# Approximate values from a learned model for materials that may not exist

compound & symmetry & system & method & remark & result \\
\hline
fcc copper & - & single cobalt impurity atom & ML-DFT-r2SCAN & - & enthalpy of dissolution of the solute from its elemental form 0.53 eV \\
Au impurity in Pt at T = 900 K & - & - & ML-DFT-r2SCAN & - & grain boundary segregation free energy -0.14 eV \\
Sr$_{2}$ZnO$_{2}$Se & R3m, #160 & - & ML-DFT-r2SCAN & - & ε(0) 10.5 \\
CaSi2NbO7 & C2 & - & ML-DFT-r2SCAN & - & CBM effective mass 7.5 m_e \\
CoFeO3 & P-1 & - & ML-DFT-HSE06 & - & estimated bandgap energy 2.68 eV \\
ScPb$_{15}$S$_{16}$(100) surface & Im$\bar{3}$m, #229 & - & ML-DFT-r2SCAN & - & surface energy per unit area 0.22 J m⁻² \\
lanthanum titanium oxide glass (La$_{0.83}$Ti$_{0.17}$O$_{1.585}$) & - & - & ML-r²SCAN+rVV10 & a learned potential made the glass & formation energy -3.67 eV/atom \\
tin hafnium zinc oxide glass (Sn$_{0.76}$Hf$_{0.2}$Zn$_{0.04}$O$_{1.96}$) & - & - & ML-r²SCAN+rVV10 & a learned potential made the glass & gravimetric density 7.12 g/cc \\
Cd$_{2}$GeAs$_{4}$(001) [Pnma] on top of RbAu(110) [Pm$\bar{3}$m] & - & - & ML-r²SCAN+rVV10 with HSE06 band edges & - & valence band step from RbAu to Cd$_{2}$GeAs$_{4}$ -0.14 eV \\
BaHf6W7N17 & P-31m & - & ML-DFT-r2SCAN & - & heat of formation -1.12 eV/atom \\
C2/m SrBi2O4(100) on Fm-3m PbS(100) & - & - & ML-r²SCAN+rVV10 with HSE06 band edges & - & valence band step from PbS to SrBi$_{2}$O$_{4}$ -1.56 eV \\
monolayer PtSe2 on PtTe & - & - & ML-r²SCAN+rVV10 with HSE06 band edges & this method failed a lab check & Schottky barrier to the conduction band 0.84 eV \\
InSn6Te8 & R-3 & (0001) surface & ML-RPBE & - & DFT-RPBE CH$_{3}$ adsorption energy 0.67 eV \\
amorphous Ca$_{0.7}$In$_{0.3}$O$_{1.5}$ gate dielectric on GaN & - & - & ML-r²SCAN with hybrid band edges & a learned potential made the glass; this method failed a lab check & conduction-band offset ΔE$_{c}$ (Ca$_{0.7}$In$_{0.3}$O$_{1.5}$ minus GaN) 0.02 eV \\
Ba$_{8}$Cl$_{3}$O$_{2}$F$_{9}$ & P2/c, #13 & - & ML-r²SCAN+rVV10 & - & effective mass (holes) 12.9 m_e \\
BaTe$_{3}$(100) [P$\bar{4}$2$_{1}$m] on top of Th$_{2}$Sb$_{2}$Te(103) [I4/mmm] & - & - & ML-r²SCAN+rVV10 with HSE06 band edges & - & valence band step from Th$_{2}$Sb$_{2}$Te to BaTe$_{3}$ -0.66 eV \\
Ti2Ge2Sb2RuPt2 & I-42d & Ti and Pt on each other's sites, charge: 0 & ML-DFT-r2SCAN & - & antisite pair formation energy (nearby sites) 2.04 eV \\
Gd$_{3}$Cu$_{2}$Al$_{3}$O$_{12}$ & Ia$\bar{3}$d, #230 & - & ML-r²SCAN+U & - & effective mass (holes) 5.3 m_e \\
TaN(100) [Fm$\bar{3}$m] deposited on AlGaN$_{2}$(100) [Pmc2$_{1}$] [wurtzite (11-20)] & - & - & ML-r²SCAN+rVV10 with HSE06 band edges & this method failed a lab check & Schottky barrier to the conduction band 1.70 eV \\
LiAgGa$_{2}$S$_{4}$(010) surface & Pmn2$_{1}$, #31 & - & ML-DFT-r2SCAN & - & surface energy per unit area 0.35 J m⁻² \\
ML Bi$_{2}$Se$_{3}$ in contact with IrTe$_{2}$ & - & - & ML-r²SCAN+rVV10 & - & unrelaxed work of adhesion 0.29 J m⁻² \\
hafnium lanthanum aluminum titanium oxide glass (Hf$_{0.49}$La$_{0.31}$Al$_{0.15}$Ti$_{0.05}$O$_{1.77}$) & - & - & ML-r²SCAN+rVV10 & a learned potential made the glass & formation energy -3.68 eV/atom \\
Mo-N glass (41 at.% N, balance Mo) & - & - & ML-DFT-r2SCAN & a learned potential made the glass & gravimetric density 8.60 g/cc \\
Tl$_{2}$HfI$_{4}$Cl$_{2}$ & C2/m, #12 & iodine vacancy (V$_{\mathrm{I}}$) & ML-DFT-HSE06 & further charges may be stable & acceptor ionization energy (0/-) 2.65 eV \\
a-SiO$_{2}$/a-HfO$_{2}$ interface with Sn–Zr oxide interlayer (cation ratio 75:25) & - & - & ML-DFT-r2SCAN & a learned potential made the glass; this method failed a lab check; the HfO2 is largely crystalline & threshold voltage shift -0.057 V \\
AlAsO$_{4}$(01$\bar{1}$2) [P3$_{1}$21] on top of CsN$_{3}$(101) [I4/mcm] & - & - & ML-r²SCAN+rVV10 with HSE06 band edges & - & valence band step from CsN$_{3}$ to AlAsO$_{4}$ -2.45 eV \\
VCo$_{6}$Ge$_{6}$ & P6/mmm, #191 & - & ML-DFT-PBEsol & - & resistivity ρ at 300 K 41.1 micro-ohm cm \\
Na$_{3}$Ca$_{4}$Al$_{3}$CdAgO$_{12}$ & Cm, #8 & cadmium interstitial (Cd$_{\mathrm{i}}$) & ML-DFT-HSE06 & further charges may be stable & charge-state transition level (+/0) referenced to the VBM 1.72 eV \\
P-3m1 PtSe2(0001) on R-3m Ba3As2O8(0001) & - & - & ML-r²SCAN+rVV10 with HSE06 band edges & this method failed a lab check & Schottky barrier to the conduction band 4.81 eV \\
Mg$_{2}$BeZn$_{2}$Se$_{5}$(10$\bar{2}$) surface & C2, #5 & - & ML-DFT-r2SCAN & - & E$_{vac}$ − E$_{VBM}$ 6.25 eV \\
glassy Ni-P-Zr-Ti (27 at.% P, 20 at.% Zr and 19 at.% Ti, balance Ni) & - & - & ML-DFT-r2SCAN & a learned potential made the glass; the modulus is about 15% above a fully relaxed glass's & Young's modulus E 145 GPa \\
Mo2RuAl4B2 & Pmmm & - & ML-DFT-r2SCAN & - & plasma energy ħω_p 3.48 eV \\